| Crystal | Symmetry | Theory | Remark | Result |
|---|---|---|---|---|
| CsDyCdSe<sub>3</sub> | Cmcm | ML-r2SCAN+rVV10 | - | ΔH<sub>f</sub> -1.62 eV atom⁻¹ |
| Sr(001) on MgTiO3(10−14) (ilmenite structure) | - | ML-r2SCAN+rVV10 | this method failed a lab check | W<sub>sep</sub> 1.12 J m⁻² |